Estimates from a network trained on simulations for known or invented materials

compound  symmetry  functional  result
(010)-oriented LaBa₂FeO₅ surface  Cmc2₁, no. 36  ML-r2SCAN+U  ionisation energy 4.2 eV
(010)-oriented Ba₂GaY surface  Cmcm, no. 63  ML-r2SCAN meta-GGA  surface energy per unit area 0.3 J m⁻²